These notes report only estimates from a machine-learned model of what the named methods would give, not calculations or measurements. Some random noise has been added.

The ML-estimated r2SCAN result for the best-site segregation energy (interface minus semiconductor interior) of an interstitial Pt atom at an interface site in the Mo/Si(111) stack (remark: an idealized interface) is about -2.7 eV.
Within ML-estimated r2SCAN, the segregation energy for In substituting for Ge at the Ge(001) face beneath a layer of CaGe (remark: an idealized interface) comes to -1.1 eV.
In this work, the dopant segregation energy (best interface site relative to the semiconductor interior, negative if the interface is preferred) for substitutional Bi on the Ge site at the junction of Pd5In3 (relaxed from COD 1539292) and Ge(001) (remark: an idealized interface) at the ML-estimated r2SCAN level is -1.9 eV.
Density functional theory with ML-estimated r2SCAN puts the segregation energy (negative when the best interface site is more stable than a site inside the semiconductor) for the In-on-Si substitution at the boundary between Si(111) and a film of Zr5Ge3 (remark: an idealized interface) at about -1.0 eV.
The bulk-to-interface segregation energy that ML-estimated r2SCAN assigns to a single B interstitial at the interface of Ge(001) with an overlayer of ZrGe2 (C49) (remark: an idealized interface) is about -2.7 eV.
Applied to an extra S atom between lattice sites at the plane of contact between Ni2Ga3 (relaxed from COD 7221118) and Si(110) (remark: an idealized interface), ML-estimated r2SCAN gives the segregation energy (best interface site versus semiconductor bulk, negative values favour pile-up) as about -1.7 eV.
The short answer is that the ML-estimated r2SCAN segregation energy (energy change on moving the dopant from inside the semiconductor to its most stable interface site) for Au at an interstitial site at the interface between Tl and Ge(001) (remark: an idealized interface) is about -2.9 eV.
